HS2IO8 (P21/c)
functional: ML-HSE06
predicted bandgap: 4.49 eV

Ba5Ru2O9Br2 (P63/mmc)
functional: ML-HSE06
predicted bandgap: 2.86 eV

CdNaF2Cl (P-1)
functional: ML-HSE06
predicted bandgap: 5.06 eV

HgPd12Te11O36 (P1)
functional: ML-G0W0 with spin-orbit coupling
predicted bandgap: 1.89 eV

Sr4SiTeSe (Pnma)
functional: ML-G0W0 with spin-orbit coupling
predicted bandgap: 1.19 eV

C6H6CdN10O2S (P-1)
functional: ML-HSE06
predicted bandgap: 4.10 eV

Cr2Mg3O8 (C2221)
functional: ML-HSE06
predicted bandgap: 2.06 eV

Sr2TlTiO6 (P-42m)
functional: ML-HSE06
predicted bandgap: 0.00 eV